Task: estimate the ML-r²SCAN result for Ir1 Mn3 Pt12 (P4/mmm, No. 123).
Answer: spin polarization P at the Fermi energy 2 %